At the ML-r2SCAN+rVV10 level, a film of rhombohedral RbLuS2 (0001) on cubic CaSe (100) (remark: this method failed a lab check) shows a work of separation of 0.1 J/m².
According to ML-r2SCAN+rVV10, a film of trigonal MgCl2 (0001) on orthorhombic Al2TiO5 (010) (remark: this method failed a lab check) has a work of separation of 0.2 J/m².
At the ML-r2SCAN+rVV10 level, a film of cubic InP (110) on orthorhombic Pd3B (001) (remark: this method failed a lab check) shows a work of separation of 2.1 J/m².
At the ML-r2SCAN+rVV10 level, P63mc GaN(10-10) on Cmcm YGe(010) (remark: this method failed a lab check) shows a work of separation of 2.2 J/m².